About these data: all values are estimated by a machine-learned model of the named method and are neither calculated nor measured. Some random noise has been added.

The value we adopt for the ML-predicted HSE06 binding energy (cost of moving the two defects far apart, all species neutral) of one Hf atom in an interstitial position in the first coordination shell of Zr on the Ge sublattice in SiGe, ordered as zinc blende (the real alloy is random) is 1.9 eV.
Using ML-predicted HSE06, we find that the overall cluster binding energy (all species neutral, positive when more stable than the fully separated parts) for a vacancy with one Al and three S on neighbouring lattice sites in Ge (Fd-3m) is 6.5 eV.
The ML-predicted HSE06 value of the interstitial trapping energy (energy before capture minus energy after, neutral charge states throughout) for interstitial Ni trapped by the vacancy-dopant cluster Bi3V in germanium is 1.2 eV.
This section concerns a vacancy whose nearest neighbours include one Sb and three N in silicon, whose total complex binding energy (summed formation energies of the neutral constituents minus that of the neutral cluster) in ML-predicted HSE06 is about 9.4 eV.
The ML-predicted HSE06 value of the total binding energy for a vacant site bordered by two Be and two Ga in substitutional positions in Ge (remark: all defects neutral) is 2.4 eV.
ML-predicted HSE06 total vacancy-dopant binding energy for a dopant-vacancy complex of composition SGe3V in Si (remark: all defects neutral): 4.5 eV.
For the neutral binding energy (referenced to the two isolated neutral defects, positive if pairing is favoured) of one vanadium atom in place of a host Si atom adjacent to one Au atom in place of a host Ge atom in SiGe, ordered as zinc blende (the real alloy is random), ML-predicted HSE06 yields 1.1 eV.
With ML-predicted HSE06, the binding energy (neutral pair relative to its separate neutral parts, positive if bound) for Ti at a site normally held by Si in the first coordination shell of Sr occupying one Si site in silicon is 2.66 eV.
In the case of a cluster of four Be substituted next to a vacancy in Si (Fd-3m) after capturing an interstitial Mo atom (remark: all defects neutral), the interstitial trapping energy from ML-predicted HSE06 is about 2.47 eV.
In ML-predicted HSE06, the interstitial binding energy (relative to the existing neutral cluster and a distant neutral interstitial, positive if bound) associated with silicon containing the Ni_i defect attached to the SnV cluster is 2.67 eV.
With exchange and correlation described by ML-predicted HSE06, the binding energy (neutral pair relative to its separate neutral parts, positive if bound) for the vanadium interstitial in the first coordination shell of Mn on a host lattice site in Ge is 2.8 eV.
At the ML-predicted HSE06 level, the neutral-state binding energy for substitutional S with a single Pt interstitial as its nearest neighbour in Ge is 1.5 eV.
For the nearest-neighbour pair of Ni occupying one Si site and Pt at an interstitial site in Si, the pairing energy (isolated neutral defects minus neutral pair, positive if bound) expected from ML-predicted HSE06 is about 1.3 eV.
